Crystal	Symmetry	Case	Functional	Remark	Charge-state transition level (0/+) referenced to the VBM [eV]
orthorhombic Sr₂Si	No. 62	La_{Sr}	ML-DFT-HSE06	further charges may be stable	0.80
monoclinic Ga₂SrAs₂	No. 10	O_{As}	ML-DD-RSH-CAM	further charges may be stable	0.23
orthorhombic ZnCd₂O₃	No. 44	Nd_{Zn}	ML-DFT-HSE06	further charges may be stable; 4f levels left out	1.19
orthorhombic AgRbSe₄	No. 19	F_{Se}	ML-DD-RSH-CAM	further charges may be stable	0.63
Zn4SeS3	P-43m	Al on Zn's site	ML-DFT-HSE06	further charges may be stable	3.01
BaYCuTe3	Cmcm	Nd on Ba's site	ML-DFT-HSE06	further charges may be stable; 4f levels left out	1.12
orthorhombic BNH₂	No. 51	Nd_{B}	ML-r2SCAN with HSE06 band edges	further charges may be stable; 4f levels left out	0.92
orthorhombic W₃Y₂O₁₂	No. 32	Cl_{O}	ML-r2SCAN with HSE06 band edges	further charges may be stable	4.13
monoclinic Ba₂SiSe₄	No. 11	P_{Si}	ML-DFT-HSE06	further charges may be stable	1.89
trigonal MgCu₂Te₂	No. 164	Cu_{Mg}	ML-r2SCAN+rVV10 with HSE06 band edges	further charges may be stable	0.01
orthorhombic TiO₂	No. 60	Al_{Ti}	ML-DFT-HSE06	further charges may be stable	0.56
cubic SiC	No. 216	Al_{C}	ML-DFT-HSE06	further charges may be stable	1.35
Zn3In2Se6	R3	Cu on Zn's site	ML-r2SCAN+rVV10 with HSE06 band edges	further charges may be stable	0.17
tetragonal Pb₃AgTa₅O₁₆	No. 92	W_{Ta}	ML-DFT-HSE06	further charges may be stable	2.71
triclinic SrSmGeRhO₆	No. 2	V_{O}	ML-r2SCAN with HSE06 band edges	further charges may be stable; 4f levels left out	1.09